Output of a DFT surrogate.

With ML-r2SCAN+rVV10, we obtain for PtSbTe (space group P213) a shear modulus of 44 GPa.
With ML-r2SCAN+rVV10 with HSE06 band edges, we obtain for the matlockite-type barium hydride bromide (001)/tetragonal strontium orthotitanate (001) heterojunction a band offset VBM(BaHBr) − VBM(Sr2TiO4) of -1.1 eV.
Calculations on a (101)-oriented NiCuC2 surface (space group P4/nmm) with ML-r2SCAN yield a r2SCAN-calculated hydrogen adsorption energy ΔE_H of -0.5 eV.
With ML-r2SCAN with HSE06's shift, we obtain for amorphous Sb9Te85Se6 (remark: a learned potential made the glass; this method failed a lab check) a predicted optical gap E_opt from Tauc extrapolation of 0.5 eV.
Calculations on a β-Ga0.75Al1.25O3/β-Al1.25In0.25Ga0.5O3 heterostructure, (−201) orientation, at the in-plane lattice constant of β-Ga2O3 with an ML model of a dielectric-dependent hybrid+SOC (remark: this method failed a lab check) yield a band offset CBM(β-Al1.25In0.25Ga0.5O3) − CBM(β-Al1.25Ga0.75O3) of -0.2 eV.
With ML-HSE06, we obtain for Mn12Y2P7 (space group P-6) a predicted E_g of 0.0 eV.
With ML-HSE06, we obtain for Mn2AlO4 (space group C2/c) a predicted E_g of 2.2 eV.
With ML-r2SCAN, we obtain for a (110)-oriented Fe4TaHf surface (space group F-43m) a r2SCAN-calculated sulfur adsorption energy ΔE_S of -3.5 eV.
Calculations on the cubic strontium sulfide (100)/monoclinic AsS2(100) heterojunction with ML-r2SCAN+rVV10 with HSE06 band edges yield a band offset VBM(SrS) − VBM(AsS2) of 0.2 eV.
With ML-r2SCAN+rVV10, we obtain for cubic lanthanum monoselenide (100) grown on monoclinic scandium tantalate (010) (remark: this method failed a lab check) a W_sep of 1.0 J/m².
Calculations on NaMgCuSi (space group Pmn21) with ML-r2SCAN yield a bare plasma frequency ω_pl of 2.7 eV.
Calculations on Ir0.07Se0.93 glass with ML-r2SCAN+rVV10 (remark: a learned potential made the glass) yield a Young's modulus of 14 GPa.
Calculations on SiZrSrOxNy glass (Si:Zr:Sr = 69:16:15, O:N = 82:18) with ML-r2SCAN with HSE06's shift (remark: a learned potential made the glass; this method failed a lab check) yield a predicted optical gap E_opt from Tauc extrapolation of 4.6 eV.
With ML-r2SCAN with HSE06's shift, we obtain for LiPOxNy glass (Li:P = 83:17, O:N = 46:54) (remark: a learned potential made the glass; this method failed a lab check) a predicted optical gap E_opt from Tauc extrapolation of 4.3 eV.
Calculations on Sr5Ge3 on top of zinc oxide (0001) with ML-r2SCAN with HSE06 band edges (remark: this method failed a lab check) yield an n-type Schottky barrier height of -0.6 eV.
Calculations on a (100)-oriented TiMg3N4 surface (space group Pm-3m) with ML-RPBE yield an E_ads of OH (RPBE) of 0.2 eV.